At the ML-r2SCAN+rVV10 level, cubic ScB12(110) with an orthorhombic Y3Ge5(001) overlayer, lattice match 2 (remark: this method failed a lab check) shows a work of separation of 2.57 J m⁻². According to ML-RPBE, the (110) surface of SrPtSn3 (space group I4/mmm) has a hydrogen adsorption energy calculated with the RPBE functional of 0.08 eV. At the ML-r2SCAN+rVV10 level, triclinic C6H24N4O8 (112) (space group P-1) shows an IP of 5.74 eV. At the ML-r2SCAN meta-GGA level, tetragonal ordered Mg0.5Zn2.5Zr2 (space group P4/mmm) shows an ωp of 2.55 eV. At the ML-r2SCAN with HSE06 band edges level, Ca5Si3 on SiGe(110) (remark: this method failed a lab check) shows an n-type Schottky barrier height of 0.75 eV. At the ML-r2SCAN+rVV10 level, the (10-11) surface of CaAl2S2Se2 (space group R-3m) shows an IP of 5.84 eV. At the ML-r2SCAN meta-GGA level, Ag3Hf on amorphous Al2O3 with 2 O/nm² between them (remark: a learned potential made the glass) shows an unrelaxed work of adhesion of 2.15 J m⁻². According to ML-r2SCAN meta-GGA, VCo5 (space group Cmmm) has a predicted energy gap of 0.00 eV. At the ML-r2SCAN meta-GGA level, triclinic Ca5MgWO6F6 (111) (space group P1) shows a surface energy γ of 0.68 J m⁻². According to ML-HSE06 hybrid DFT, the strontium vacancy (VSr) in rhombohedral SrPt4P6 (space group R-3) (remark: further charges may be stable) has a transition level ε(1-/0) measured from the VBM of 0.00 eV. At the ML-r2SCAN meta-GGA level, Ba3SrNi (space group Pm-3m) shows a shear modulus G of 8.3 GPa. At the ML-HSEsol level, triclinic Cs4KSn8TeI3F16 (space group P1) shows a predicted energy gap of 3.24 eV. According to ML-r2SCAN meta-GGA, tetragonal NdIr3Rh (space group P4mm) has a shear modulus G of 96 GPa. According to ML-r2SCAN+rVV10 with HSE06 band edges, a hexagonal NbAu2(11-20)/hexagonal LaSeF(10-12) Schottky contact (remark: this method failed a lab check) has an n-type Schottky barrier height of 0.39 eV. At the ML-r2SCAN meta-GGA level, monoclinic RbBa4(BO3)3 (space group P21/m) shows an effective mass of holes of 6.7 m_e. At the ML-r2SCAN meta-GGA level, rhombohedral Zn7Al6 (01-12) (space group R-3m) shows an electron work function of 4.20 eV.